1. LaInO3–Pb0.5Sr0.5HfO3 heterointerface (substrate: KNbO3(001)): an ML model of a dielectric-dependent hybrid+SOC (remark: this method failed a lab check) band offset VBM(first layer) − VBM(second layer) -0.48 eV
2. KSb0.75Nb0.25O3–NaSbO3 heterointerface (substrate: SrTiO3(001)): an ML model of a dielectric-dependent hybrid+SOC (remark: this method failed a lab check) band offset VBM(first layer) − VBM(second layer) 0.25 eV
3. PbTiO3/SrZrO3 on BaTiO3(001): an ML model of a dielectric-dependent hybrid+SOC (remark: this method failed a lab check) band offset VBM(first layer) − VBM(second layer) 1.58 eV
4. β-Ga1.25Al0.75O3–β-In0.25Al0.75GaO3 heterointerface (substrate: β-Al1.5Ga0.5O3(010)): an ML model of a dielectric-dependent hybrid+SOC (remark: this method failed a lab check) band offset VBM(first layer) − VBM(second layer) -0.05 eV
5. β-Al0.25In0.25Ga1.5O3–β-Ga1.75In0.25O3 heterointerface (substrate: β-Al1.5Ga0.5O3(010)): an ML model of a dielectric-dependent hybrid+SOC (remark: this method failed a lab check) band offset VBM(first layer) − VBM(second layer) 0.06 eV
6. Ca0.5Sr0.5TiO3–NaSbO3 heterointerface (substrate: LaScO3(001)): an ML model of a dielectric-dependent hybrid+SOC (remark: this method failed a lab check) band offset VBM(first layer) − VBM(second layer) 0.76 eV
7. PbHf0.25Ti0.75O3/Y0.5Bi0.5ScO3 on PbHf0.25Ti0.75O3(001): an ML model of a dielectric-dependent hybrid+SOC (remark: this method failed a lab check) band offset VBM(first layer) − VBM(second layer) -0.01 eV
8. β-Al0.25In0.5Ga1.25O3/β-AlGaO3 on β-Al0.75Ga1.25O3(001): an ML model of a dielectric-dependent hybrid+SOC (remark: this method failed a lab check) band offset VBM(first layer) − VBM(second layer) 0.40 eV
9. Ca0.5Sr0.5SnO3–YIn0.75Sc0.25O3 heterointerface (substrate: Sr0.5Ca0.5SnO3(001)): an ML model of a dielectric-dependent hybrid+SOC (remark: this method failed a lab check) band offset VBM(first layer) − VBM(second layer) -0.85 eV
10. CaGeO3–LaScO3 heterointerface (substrate: SrHf0.5Ge0.5O3(001)): an ML model of a dielectric-dependent hybrid+SOC (remark: this method failed a lab check) band offset VBM(first layer) − VBM(second layer) -0.27 eV
11. BaTi0.5Zr0.5O3–Sr0.5Ca0.5Zr0.25Sn0.75O3 heterointerface (substrate: Ba0.5Pb0.5TiO3(001)): an ML model of a dielectric-dependent hybrid+SOC (remark: this method failed a lab check) band offset VBM(first layer) − VBM(second layer) 0.64 eV
12. NaTaO3–CaTi0.5Zr0.5O3 heterointerface (substrate: AgTaO3(001)): an ML model of a dielectric-dependent hybrid+SOC (remark: this method failed a lab check) band offset VBM(first layer) − VBM(second layer) -0.01 eV